Surrogate-model predictions

monoclinic HfO2 (P21/c), Be on Hf's site next to Zr on Hf's site; surrogate HSE06 (remark: shallow levels aren't counted); transition level above valence band (+1/0): 0.72 eV